Machine-learning estimates (not simulated directly)

Calculations on BaLa3YIr2 [P21/m] with ML-r2SCAN meta-GGA yield an ω_p of 2.03 eV.

Calculations on Nd2TiInO6 [P21/c] with ML-HSE06 hybrid DFT yield an optical dielectric constant of 4.44.

Calculations on Cs2LiCoO4 [Fddd] with ML-r2SCAN+U yield an estimated bandgap of 1.22 eV.

Calculations on Ca3ZnTe4 [Pc] with ML-r2SCAN and r2SCAN+rVV10 yield an optical dielectric constant of 5.20.

Calculations on the (101) surface of CaPt2Sb2 [P21/m] with ML-r2SCAN+rVV10 yield a γ_surf of 0.84 J m-2.

Calculations on Y5Mg11TiW3 [C2221] with ML-GGA-PBEsol yield a bulk elastic modulus of 55 GPa.

With ML-r2SCAN meta-GGA, we obtain for Mn2NiMo2As4 [I23] a modulus of rigidity of 62 GPa.

With ML-HSE06 hybrid DFT, we obtain for the (10-11) facet of Li2NbF6 [P-31m] (from the bulk band edges) an IP of 6.31 eV.

With ML-r2SCAN with HSE06 band edges, we obtain for Cr on the Ga site (CrGa) in GaP [P63mc] (in the growth regime where the defect forms most readily) (remark: further charges may be stable) a defect formation energy at mid-gap of 1.40 eV.

Calculations on a Se monovacancy (VSe) in Mn(SeO4)2 [C2/m] with ML-r2SCAN with HSE06 band edges (remark: further charges may be stable) yield a (+1/0) defect level above the top of the valence band of 1.74 eV.

Calculations on Nb(110) on Ni2Si(101) (Co2Si structure) with ML-r2SCAN+rVV10 (remark: this method failed a lab check) yield a W_sep of 4.50 J m-2.

With ML-HSE06 hybrid DFT, we obtain for the (110) surface of AgSiRhO4 [Imma] (from the bulk band edges) an IP of 6.09 eV.

Calculations on a dilute Ca solute in Pt [Fm-3m] with ML-r2SCAN meta-GGA yield a ΔH_sol (elemental solute reference) of -2.30 eV.

With ML-r2SCAN+rVV10, we obtain for tetragonal copper aluminum disulfide (101) on a cubic rubidium calcium fluoride (100) substrate (remark: this method failed a lab check) a W_sep of 0.72 J m-2.

Calculations on Tl2BeF4 [Pnma] with ML-r2SCAN meta-GGA yield an effective hole mass of 2.97 m0.

With ML-r2SCAN with HSE06 band edges, we obtain for the YGe/diamond (001) contact (remark: this method failed a lab check) an electron injection barrier of 4.36 eV.

With ML-r2SCAN+rVV10 with HSE06 band edges, we obtain for P6/mmm YSi2(10-10) on C2221 Y3TaO7(100), fit 2 (remark: this method failed a lab check) an electron injection barrier of 1.32 eV.

With ML-r2SCAN meta-GGA, we obtain for NaZnN [Pnma] a bulk elastic modulus of 75 GPa.

With ML-r2SCAN+rVV10, we obtain for melt-quenched amorphous 40.8Al2O3·59.2HfO2 (remark: a learned potential made the glass) a Young's modulus of 156 GPa.

Calculations on CaMgZnIn2 [I-4m2] with ML-r2SCAN meta-GGA yield an ω_p of 5.48 eV.

Calculations on the tetragonal Cs2HgO2 (101)/cubic gallium antimonide (110) heterointerface with ML-r2SCAN+rVV10 with HSE06 band edges yield a VBO (film relative to the substrate) of -0.31 eV.

With ML-HSE06 on a learned potential's paths, we obtain for K_i migration in Rb7K5O6 [Amm2] (ion charge: 2, path: the easiest) a migration barrier E_m of 0.27 eV.

Calculations on Ho2TeSe2 [Immm] with ML-r2SCAN+rVV10 yield an electron effective mass of 0.42 m0.

With ML-HSE06 + spin-orbit coupling, we obtain for In0.6875Ga0.3125As0.5625P0.4375/In0.1875Ga0.8125As0.625Sb0.375 on InP(001) (remark: this method failed a lab check) a VBO (first layer relative to the second layer) of -0.51 eV.